# Values estimated by a neural network for known or invented materials (not simulated directly)

ML-r²SCAN run on Pb3Y/a-HfO2 interface (remark: a learned potential made the glass) finished: unrelaxed Wad = 1.46 J/m2
ML-r²SCAN run on ZnTe(110)–Rh2Si interface finished: γ_int = 1.18 J/m2
ML-r²SCAN run on Zr4BN2 (C2/m), neutral missing N atom, N-rich finished: defect formation enthalpy ΔHf = 4.20 eV
ML-r2SCAN+rVV10 run on bilayer MnClTe4 (remark: this method failed a lab check) finished: work of adhesion (Wad) = 0.365 J/m2
ML-r2SCAN+rVV10 run on V5Zr4As5P2 (R3) finished: mean linear CTE at 300 K = 8.7 ×10⁻⁶ K⁻¹
ML-r²SCAN run on Cr-Ru-Ga compound CrRu5Ga4 (P4/mmm) finished: estimated VBM–CBM gap = 0.00 eV
ML-r2SCAN+rVV10 run on amorphous Ge-Te-P (39 at.% Te and 17 at.% P, balance Ge) (remark: a learned potential made the glass) finished: formation energy relative to the pure elements = 0.10 eV per atom
ML-r2SCAN+rVV10 run on La2SnTe (R-3m), (10-14) surface finished: E_vac − EF = 3.72 eV
ML-r²SCAN run on potassium chromium iridium sulfide KCr3Ir2S8 (C2/m) (remark: without LO-TO splitting) finished: highest Γ-point phonon frequency = 393 cm^-1
ML-HSE06 run on Nb4LiNaK2O8(01-14) surface (P-3m1), from the bulk band edges finished: IP = 2.90 eV
ML-r²SCAN run on SbO5As (C2/c) finished: ε∞ (r2SCAN) = 3.32
ML-r²SCAN run on silver indium zirconium selenide AgInZr4Se8 (R-3c), pair of Ag_In and In_Ag antisite defects, charge: 0 finished: defect formation energy E_form of a closely spaced antisite pair = 0.27 eV